Estimates, from a fitted model

Summary
Cs$_2$HgSn$_2$S$_6$
ML-estimated fundamental gap: 3.6 eV